ML-r2SCAN+rVV10 with HSE06 band edges gives a film of Sr(111) on KBr(110) (rock salt type) a barrier height ΦBn of 0.75 eV. ML-r2SCAN+rVV10 predicts that P2_13 PtAl(100) with a Pm-3m FeCo(110) overlayer (remark: this method failed a lab check) has a work of interfacial separation of 3.38 J m⁻².